Estimates, from a fitted model

ML-estimated surface electron affinity [electron volts]
CsNd3Br10 2.6
PrKBr4 2.4
CH6NGeI3 3.8
NaRb2As 1.5
H3Bi 3.3
HgH6NCl3O 3.7
Sc2Se3 4.1
TeAsH6CI3 3.7